Predictions of a model fitted to DFT for materials that may not exist (not simulated directly)

With ML-r²SCAN with HSE06's shift, we obtain for amorphous Al0.52Hf0.48O0.816N0.616 (remark: a learned potential made the glass; this method failed a lab check) an estimated optical band gap Eg from the Tauc plot of 3.80 eV. Calculations on amorphous Ni67Nb27Zr6 oxide with ML-r²SCAN with HSE06's shift (remark: a learned potential made the glass; this method failed a lab check) yield an estimated optical band gap Eg from the Tauc plot of 4.05 eV. Calculations on amorphous Hf78B15Ta7 oxide with ML-r²SCAN with HSE06's shift (remark: a learned potential made the glass; this method failed a lab check) yield an estimated optical band gap Eg from the Tauc plot of 5.23 eV. Calculations on amorphous As19In15Se40Te26 with ML-r²SCAN with HSE06's shift (remark: a learned potential made the glass; this method failed a lab check) yield an estimated optical band gap Eg from the Tauc plot of 1.02 eV.